About these data: all values are estimated by a machine-learned model of the named method and are neither calculated nor measured. Some random noise has been added.

System: a Zrᵢ-Fᵢ pair in 4H-carborundum (#186); functional: ML-estimated HSE06; binding energy (positive if they attract) (between neutral defects): 3.4 eV.
Note that the ML-estimated HSE06 E_bind (positive if bound) for neutral pair from neutral constituents for a pair made of a Re-for-Sc substitution and a Pt interstitial in C-type Sc2O3 is about 1.8 eV.
ML-estimated HSE06 predicts the E<sub>bind</sub> (positive = bound) for neutral defects for an interstitial Cu atom adjacent to an interstitial Li atom in ferroelectric orthorhombic HfO<sub>2</sub> to be about 0.7 eV.
Density functional theory with ML-estimated HSE06 puts the binding energy (positive if they attract) (between neutral defects) for magnesium-site indium complexed with carbon at an interstitial site (In_Mg–Cᵢ) in magnesium oxide (MgO) at 4.4 eV.
Based on ML-estimated HSE06, the binding energy of the complex for neutral defects (positive = bound) for the P(N)–Co(i) complex in wurtzite GaN is estimated at 1.3 eV.
The ML-estimated HSE06 result for the binding energy (positive if they attract) (between neutral defects) of the complex formed by selenium on the oxygen site and titanium on the aluminum site in alpha-aluminum oxide (R-3c) is -0.2 eV.
The entry for a nearest-neighbor P_Ga–Ptᵢ pair in CuAu-I ordered In₀.₅Ga₀.₅As (chemically ordered alloy) records the ML-estimated HSE06 binding energy Eb for neutral pair from neutral constituents (positive if bound) as 1.7 eV.
